Estimates, from a fitted model

For each compound: ML-estimated volume per atom [Å³/atom]; ML-estimated room-temperature thermal conductivity [W/(m K)]
monoclinic KSbO₂ (space group #15): 19.16 2.0
CoN₂Tb: 12.35 16
VSb₂NF₁₄: 14.97 1.1
Bi₂ZnDyRbSe₆: 28.3 0.47
SnNa₁₈C₁₀S₂Br₂N₄: 19.69 1.6
WTl₂Br₆: 30.4 0.70
IrAl₅Lu: 17.47 36
CuH₅Al₆SeO: 13.82 3.7
Ba2TeC2O8 (space group P4bm): 15.10 1.3
orthorhombic CdSBr₄ (space group #62): 29.9 0.73
Ba3Pb2Se7: 31.6 0.59
trigonal SnRb₂Ge₃S₉ (space group #165): 26.2 0.9
Ba3InRhS6: 25.3 0.8
KHgCl3: 28.2 0.51
RbSbO₃: 16.20 3.9
Zr₂SrKF₁₁: 14.51 1.2
DyFO: 13.18 5.1
KBaAlF6: 14.72 2.0
Ca₃Br₂O₂: 20.5 3.0
SrTeP (space group I4/mmm): 29.2 1.4
Au₃Ca₄Ba₃O₉F₅: 15.59 1.9
LiFeHCrO₅: 10.87 2.9
Mo₂.₇W₀.₃H₉Br₃Cl₄O₄: 16.44 1.4
Fe₈₅Ge₁₅: 11.99 20